At the ML-r2SCAN+rVV10 level, a film of Al(110) on KMgF3(110), coincidence cell 2 shows a dipole potential step across the interface of 0.90 eV.
At the ML-r2SCAN+rVV10 level, a film of NbAs(103) on YScO3(001) shows a dipole potential step across the interface of 1.51 eV.
According to ML-r2SCAN+rVV10, a film of MgF2(100) on t-ZrO2(001) has a dipole potential step across the interface of 0.35 eV.
At the ML-r2SCAN+rVV10 level, a film of LaZn5(11-21) on Pr2O2Se(0001) shows a dipole potential step across the interface of 1.05 eV.
According to ML-r2SCAN+rVV10, a film of SrHBr(001) on HfO2(010) [Pbca] has a dipole potential step across the interface of -0.48 eV.
According to ML-r2SCAN+rVV10, a film of NaLuS2(0001) on cubic GeTe(111) has a dipole potential step across the interface of -2.42 eV.
At the ML-r2SCAN+rVV10 level, a film of AgGaSe2(103) on AgCu2PS4(110) shows a dipole potential step across the interface of 0.28 eV.
At the ML-r2SCAN+rVV10 level, a film of CdCl2(0001) on BaSnO3(110) shows a dipole potential step across the interface of -0.16 eV.
At the ML-r2SCAN+rVV10 level, a film of ZnSnAs2(110) on Sr2In2O5(100) shows a dipole potential step across the interface of 0.17 eV.
According to ML-r2SCAN+rVV10, R-3 MgPSe3(0001) on P-3m1 Ge2Sb2Te5(0001) has a dipole potential step across the interface of -0.04 eV.
At the ML-r2SCAN+rVV10 level, a film of In(001) on monoclinic BiVO4(010) shows a dipole potential step across the interface of -1.02 eV.
According to ML-r2SCAN+rVV10, a film of IrF3(0001) on cubic C(110) has a dipole potential step across the interface of 1.92 eV.